Estimates, from a fitted model

ML-estimated energy gap [electronvolts]
GdAgTe2, 1.10
Ge2.85Si0.15Bi3O10.5, 3.66
SrNd2Fe2O7, 2.15
Ba3Ta2CuO9, 2.76
Lu0.56Er0.44VO4, 3.65
La3CuBiSe7, 1.38
TbAl(SbO4)2, 3.83
Bi1.51Sb0.49Te2S, 0.28
NaSb(AsS3)2, 1.96
Hg3Bi2Se0.06S1.94Cl8, 3.23
R32 GdSc3As4O12, 4.09
Ca2CoMoO6, 1.45
C2/m RbCr4.5Sb0.5S8, 1.07
Sr3BiN0.95O0.05, 0.87
Pnma PrInS3, 1.61
CuAl0.8Ga0.2O2, 3.20
LiPtP2O7, 3.01
RbNa2PS3, 3.41
TlBiGe2Se6, 1.25
Ag2In3CuSe6, 1.08
LiSbS1.8Se0.2, 1.41
CsTeO4, 2.90
Bi1.14In0.86Se3, 0.90
CsLiO, 3.42